{"formula": "non-crystalline Zn–Mg–K–O (40 at.% Zn, 8.1 at.% Mg, 2.5 at.% K and 49.4 at.% O)", "xc": "ML-r²SCAN", "remark": "a learned potential made the glass", "static dielectric constant": 11}
{"formula": "In0.3125Ga0.6875N/GaN on GaN(10−10)", "xc": "ML-HSE06+SOC", "remark": "this method failed a lab check", "hole barrier from the first layer into the second [eV]": 0.3}
{"formula": "zinc molybdate (ZnMoO4)", "sg": "P2/c", "case": "migration of the Zn vacancy, ion charge: 2, path: the easiest", "xc": "ML-r²SCAN on a learned potential's paths", "migration barrier [eV]": 1.2}
{"formula": "Zn3InFeO6", "sg": "R3m", "case": "(11-20) surface", "xc": "ML-r²SCAN", "adsorption energy of H2O by r2SCAN [eV]": -1.1}